RbReI3Br (space group R3m) by ML-r²SCAN+rVV10 => estimated band gap volume deformation potential 1.3 eV
Mn9Rh7O21 (manganese rhodium oxide) (space group R-3c, no. 167) by ML-r²SCAN+U => estimated band gap volume deformation potential 0.2 eV
Ca6ZrAl4Ge2S10 (space group P31m, no. 157) by ML-r²SCAN+rVV10 => estimated band gap volume deformation potential 1.7 eV
Hf2ZrSnO8 (hafnium zirconium tin oxide) (space group Cmmm, no. 65) by ML-r2SCAN => estimated band gap volume deformation potential -7.2 eV
CH7ClAgN2S6 (space group Pnma) by ML-r²SCAN+rVV10 => estimated band gap volume deformation potential 0.8 eV
Tl2Sr2TiNb2O10 (space group C2/c) by ML-r2SCAN => estimated band gap volume deformation potential 4.3 eV
MgTaAg3S2O9 (space group P-1, no. 2) by ML-r2SCAN => estimated band gap volume deformation potential -0.8 eV
NaLiB2C2 (space group P63/mmc) by ML-r2SCAN => estimated band gap volume deformation potential -0.2 eV
Ca2YGaTe5 (space group Cmc21) by ML-r²SCAN+rVV10 => estimated band gap volume deformation potential 1.2 eV
Eu6In6H9Pb4Br17 (space group P-1) by ML-r2SCAN => estimated band gap volume deformation potential 1.5 eV
La3Ga2ScO9 (lanthanum gallium scandium oxide) (space group P-3m1, no. 164) by ML-r2SCAN => estimated band gap volume deformation potential -1.8 eV
BaFe2(SO3)4 (space group P2/m, no. 10) by ML-r²SCAN+U => estimated band gap volume deformation potential -0.5 eV